We used a machine-learned model to estimate what the named method would give for every value below; these are not calculations or measurements. Some random noise has been added.

Method: surrogate r²SCAN; property: separation energy per unit area (after relaxation, impurity kept on the side that minimizes the energy); structure: nickel monoaluminide (110) bonded to scandium oxide (110) (bixbyite type) with nitrogen at 13.2 atoms per nm² in between (remark: not checked against measurements); value: 0.4 J/m².
The surrogate r²SCAN result for the interfacial segregation energy (energy at the preferred interface site, taking the semiconductor interior as zero) of one chlorine atom in an interstitial position at the junction of yttrium monosulfide and silicon(111) (remark: an idealized interface) is about -3.7 eV.
For the tantalum interstitial at an interface site in the platinum/silicon(001) stack (remark: an idealized interface), the surrogate r²SCAN interfacial segregation energy (energy at the preferred interface site, taking the semiconductor interior as zero) is -2.4 eV.
Next is O on Si's site next to interstitial H in zinc-blende SiGe (F-43m, an ordered alloy), where surrogate HSE puts the pairing energy (neutral defects, isolated defects minus complex) at 2.30 eV.
Property: segregation energy per dopant atom; system: an interface between amorphous Zr₀.₉Y₀.₁O₁.₉₅ and silicon(001) containing an extra aluminum atom between lattice sites (remark: an idealized interface; a learned potential made the glass); surrogate r²SCAN value: about -4.17 eV.
Density functional theory with surrogate r2SCAN+rVV10 puts the relaxed work of separation (cost per unit area of detaching the film, with the impurity on the more favourable face) for the AgMg(110)-on-iridium oxide (100) (rutile type) interface carrying 13.0 atoms of titanium per square nanometre (remark: this method has passed no lab check, and failed one on pairs that react) at 0.46 J/m².
With exchange and correlation described by surrogate r²SCAN, the segregation energy per atom (most stable interface position minus a position inside the semiconductor) for the Au_i defect at the V₃Ge (relaxed from COD 1538974)/SiGe(110) interface (remark: an idealized interface) is -2.8 eV.
For a nearest-neighbor Ba_Si–Li_Ge pair in zinc-blende SiGe (F-43m, long-range-ordered alloy), the surrogate HSE binding energy Eb for neutral defects (positive if bound) is 2.8 eV.
The entry for a defect pair of interstitial hydrogen and interstitial tungsten in zinc blende cadmium(II) telluride (F$\bar{4}$3m, #216) records the surrogate HSE binding energy (positive if they attract) (between neutral defects) as 2.43 eV.
Surrogate HSE predicts the pair binding energy (positive means attraction) for neutral pair from neutral constituents for Co(B)–Au(B) in cubic BAs to be 0.7 eV.
If you need the Eb (isolated defects minus complex) for neutral defects for a substitutional Ti impurity at the Al site neighboring an O self-interstitial in rhombohedral LaAlO3, surrogate HSE gives about 3.7 eV.
Question: For Cl_i-Na_Si in Si-I, what is the binding energy of the complex (energy released on pairing) for neutral pair from neutral constituents in surrogate HSE? Answer: 3.0 eV.
